# A fitted model's guesses (not calculations)

ML-DD-RSH-CAM run on MgTeO4 (Cmcm), O vacancy (remark: further charges may be stable) finished: transition level above valence band (+1/0) = 2.61 eV
ML-r²SCAN with HSE06 band edges run on gadolinium aluminum oxide Gd3AlO6 (Cmc21, orthorhombic), interstitial Al (remark: further charges may be stable) finished: transition level above valence band (+1/0) = 5.01 eV
ML-HSE06 run on Na2DyReO6 (P21/c), S on O's site (remark: further charges may be stable; 4f levels left out) finished: transition level above valence band (+1/0) = 2.06 eV
ML-HSE06 run on B9H5N3 (P21/c, monoclinic), Sn atom occupying a N lattice site (remark: further charges may be stable) finished: transition level above valence band (+1/0) = 1.46 eV
ML-HSE06 run on ordered ZnTe0.5Se0.5 (P3m1, trigonal), interstitial Zn (remark: further charges may be stable) finished: transition level above valence band (+1/0) = 1.13 eV
ML-DD-RSH-CAM run on lanthanum copper oxyselenide (P4/nmm, tetragonal), Zr atom occupying a La lattice site (remark: further charges may be stable) finished: transition level above valence band (+1/0) = 1.99 eV
ML-HSE06 run on Ag2CuAsO4 (P1, triclinic), interstitial H atom (remark: further charges may be stable) finished: transition level above valence band (+1/0) = 0.99 eV
ML-HSE06 run on Ag2HgSnTe3S (Cm, monoclinic), interstitial Li atom (remark: further charges may be stable) finished: transition level above valence band (+1/0) = 0.49 eV
ML-r²SCAN with HSE06 band edges run on chromium disilicide (P6222, hexagonal), interstitial H atom (remark: further charges may be stable) finished: transition level above valence band (+1/0) = 0.96 eV
ML-HSE06 run on HgGaON (Pca21, orthorhombic), S atom occupying a N lattice site (remark: further charges may be stable) finished: transition level above valence band (+1/0) = 1.19 eV
ML-HSE06 run on IrAsS (P213, cubic), missing S atom (remark: further charges may be stable) finished: transition level above valence band (+1/0) = 0.71 eV
ML-HSE06 run on barium niobium oxide Ba2Nb2O7 (Imma, orthorhombic), missing Ba atom (remark: further charges may be stable) finished: transition level above valence band (+1/0) = 0.99 eV
ML-HSE06 run on zinc-blende magnesium monoxide, H atom occupying an O lattice site (remark: further charges may be stable) finished: transition level above valence band (+1/0) = 4.68 eV
ML-HSE06 run on zinc molybdenum oxide Zn2Mo3O8 (P63mc, hexagonal), antisite Mo on the Zn sublattice (remark: further charges may be stable) finished: transition level above valence band (+1/0) = 2.26 eV
ML-r²SCAN with HSE06 band edges run on bismuth cobalt selenide BiCoSe (P213, cubic), S atom occupying a Se lattice site (remark: further charges may be stable) finished: transition level above valence band (+1/0) = 0.09 eV
ML-HSE06 run on Ca2SnO4 (Pbam), Sr on Ca's site (remark: further charges may be stable) finished: transition level above valence band (+1/0) = 0.65 eV